Surrogate-model predictions

1. YOF (R-3m), boron migration by the interstitial mechanism, rhombohedral, charge +1: ML-r2SCAN migration enthalpy 0.95 eV
2. AlAs (F-43m), S_As–V_As complex carrying total charge -1, zinc-blende: estimated r2SCAN migration enthalpy 2.66 eV
3. HfO2, O-site N with an adjacent O vacancy, q = +1, polar orthorhombic: surrogate HSE06 hopping barrier for long-range diffusion 1.35 eV
4. zinc blende GaSb, interstitial vanadium diffusion, q=+2: ML-estimated r2SCAN migration barrier 1.19 eV
5. In2O3 (Ia-3), antimony migration by the interstitial mechanism, bixbyite, charge +1: ML-estimated HSE06 rate-limiting migration barrier 0.99 eV
6. ZrO2, 0 state of interstitial Cr, tetragonal: estimated r2SCAN hopping barrier for long-range diffusion 1.88 eV
7. Cu2O (Pn-3m), silicon migration by the interstitial mechanism, cuprite, charge +4: surrogate r2SCAN migration enthalpy 1.15 eV
8. Si, interstitial Cr atoms [0], diamond-cubic: ML-HSE06 rate-limiting migration barrier 0.86 eV
9. zinc-blende ZnTe, Sb in interstitial configuration in charge state +1: ML-r2SCAN diffusion barrier 0.58 eV
10. AlN (P63mc), Mg atom at an interstitial site in the 0 charge state, wurtzite: surrogate r2SCAN migration barrier 1.21 eV
11. Si3N4 (P63/m), Sr migration by the interstitial mechanism, β-phase, charge +2: ML-estimated r2SCAN migration barrier 0.18 eV
12. SiC, Sc_C with a neighbouring V_C carrying total charge -1, 3C: ML-r2SCAN rate-limiting migration barrier 5.18 eV
13. Ga2O3 (C2/m), Te_O + V_O complex in the 0 charge state, β-phase: ML-predicted r2SCAN migration barrier 3.68 eV
14. TiO2, Zn on the Ti site paired with a Ti vacancy in charge state -4, rutile: ML-r2SCAN migration barrier 1.74 eV
15. tetragonal SrTiO3, interstitial Al atoms in the +3 charge state: estimated HSE06 rate-limiting migration barrier 1.25 eV
16. La2O3 (P-3m1), interstitial arsenic diffusion, hexagonal, charge +5: ML-r2SCAN diffusion barrier 2.07 eV
17. LiTaO3 (R3c), +5 state of As interstitial, rhombohedral: ML-predicted r2SCAN long-range migration barrier 2.91 eV
18. ZrSiO4 (I41/amd), +4 state of diffusing Sn interstitials, zircon-type: estimated r2SCAN migration barrier 1.26 eV
19. GeO2 (P3121), interstitial B diffusion, α-quartz, charge -1: estimated r2SCAN kinetic barrier to long-range diffusion 2.08 eV
20. diamond, S atom at an interstitial site in charge state -2: ML-predicted r2SCAN migration enthalpy 4.28 eV
21. WS2 (P63/mmc), +3 state of the Sc interstitial, bulk 2H: ML-estimated HSE06 activation energy for migration 1.27 eV
22. ZnSe, mobile interstitial S with charge +2, zinc-blende: ML-estimated r2SCAN migration enthalpy 0.79 eV
23. ZnS (F-43m), Si_S-V_S pair, q = 0, zinc-blende: ML-predicted r2SCAN energy barrier for diffusion (excluding formation) 2.17 eV
24. fcc Pt, Zr_Pt–V_Pt complex: estimated r2SCAN energy barrier for diffusion (excluding formation) 1.62 eV